monoclinic PaOBr3(001)/TiO2(100) (P4_2/mnm) stack
functional: ML-r2SCAN+rVV10 with HSE06 band edges
VBO (PaOBr3 − TiO2): 0.83 eV

amorphous Ge20Si31As3S46
functional: ML-DFT-HSE06
remark: a learned potential made the glass
estimated bandgap without tail states: 2.45 eV

rhombohedral F6LiSb (space group R-3), Si_Sb
functional: ML-DD-RSH-CAM
remark: further charges may be stable
donor level (+1/0) above E_v: 4.03 eV

monoclinic AlNbO8Sr4(100) slab (space group P2_1/c), from the bulk band edges
functional: ML-DFT-HSE06
ionization potential: 4.55 eV

monoclinic CaTe (space group P2_1)
functional: ML-r2SCAN+rVV10, quasi-harmonic to first order
direction-averaged linear expansion coefficient α_L(300 K) computed with the r2SCAN functional: 14.7 10⁻⁶/K

tetragonal AlHg2LiS4(211) slab (space group I-4)
functional: ML-DFT-r2SCAN
ionization potential: 6.08 eV

amorphous La79P21 oxide
functional: ML-r2SCAN+rVV10
remark: a learned potential made the glass
volumetric mass density: 5.69 g/cm³

CaZrGeO5 (space group P-1), Cu on Zr's site
functional: ML-DFT-HSE06
remark: further charges may be stable
acceptor ionization energy (0/-1): 1.57 eV

trigonal I2PTh2 (space group P-3m1)
functional: ML-rev-vdW-DF2
formation enthalpy: -1.34 eV per atom

hexagonal Cd(10-10) deposited on orthorhombic Zn2SnO4(100) [spinel (110)]
functional: ML-r2SCAN+rVV10 with HSE06 band edges
remark: this method failed a lab check
electron barrier height: -0.01 eV

orthorhombic AsMoRh (space group Pnma), V_Rh (q = 0), Rh-rich limit
functional: ML-DFT-r2SCAN
defect formation energy: 1.12 eV

monoclinic H8LaN4Na (space group C2/c)
functional: ML-DFT-r2SCAN
effective mass of electrons: 0.52 m0